Estimated by a model fitted to DFT

| compound | symmetry | case | functional | remark | result |
|---|---|---|---|---|---|
| tetragonal SrTiO3 | - | C_O-Si_Sr pair | ML-HSE06 | - | binding energy of the complex formed via C_O(+6) + Si_Sr(+2) → C_O–Si_Sr(+8) 1.07 eV |
| monoclinic ZrO2 | P21/c | Ni occupying one Zr site immediately neighbouring Li at an interstitial site | ML-HSE06 | shallow levels aren't counted | E(-1/-2) − E_VBM 4.66 eV |
| diamond-cubic Ge | Fd-3m | In_Ge-Na_i complex | ML-predicted HSE06 | - | binding energy at E_F = mid-gap 0.42 eV |
| anatase TiO2 | I41/amd | complex of interstitial Cu and Na occupying one Ti site at nearest-neighbour separation | estimated HSE06 | - | association energy for Na_Ti(0) + Cu_i(+2) → Na_Ti–Cu_i(+2) 0.44 eV |
| polar orthorhombic HfO2 | - | nearest-neighbour pair of Co at an interstitial site and the Lu_Hf substitutional defect | ML-estimated HSE06 | shallow levels aren't counted | -3/-4 ionization level above the VBM 5.97 eV |
| wurtzite GaN | - | Mn on Ga's site next to interstitial Fe | ML-HSE06 | - | binding energy for E_F pinned at the valence band's top -0.58 eV |
| diamond | - | complex of P at a C site and a Zr_C substitution | ML-HSE06 | - | binding energy (attraction positive) for P_C(0) + Zr_C(0) → P_C–Zr_C(0) -1.12 eV |
| zinc-blende CdTe | - | Ar(i)^0 | ML-r2SCAN | - | migration energy 0.74 eV |
| SnO | - | S_int with charge 0, tetragonal | ML-HSE06 | - | migration barrier 0.9 eV |
| bixbyite In2O3 | - | Nb replacing an In atom beside a La_In substitution | ML-predicted HSE06 | - | binding energy (positive if they attract) (La_In(0) + Nb_In(+2) → La_In–Nb_In(+2)) 0.2 eV |
| α-Al2O3 | - | Nb_Al-Sc_Al pair | ML-estimated HSE06 | - | binding energy associated with Nb_Al(-2) + Sc_Al(-1) → Nb_Al–Sc_Al(-3) 0.89 eV |
| orthorhombic Si2N2O | - | Cl_N bound to a nearest-neighbour N vacancy in charge state +3 | estimated r2SCAN | - | energy barrier for diffusion (excluding formation) 4.37 eV |
| 4H-SiC | - | P on Si's site next to Te on Si's site | surrogate HSE06 | shallow levels aren't counted | 0/-1 thermodynamic level below the CBM 0.02 eV |
| zinc-blende SiGe | F-43m | extra Cu atom between lattice sites as a nearest neighbour of the Al_Ge substitutional defect, an ordered alloy | ML-HSE06 | - | binding energy for all-neutral constituents 1.63 eV |
| Hf0.5Zr0.5O2 in hafnia's polar orthorhombic form, with Hf and Zr in alternate (001) planes | - | V_Hf-Li_i complex | surrogate HSE06 | shallow levels aren't counted | transition level above valence band (0/-1) 1.5 eV |
| alpha-quartz SiO2 | - | C on O's site next to Y on Si's site | ML-predicted HSE06 | - | binding energy (positive if they attract) (between neutral defects) 2.79 eV |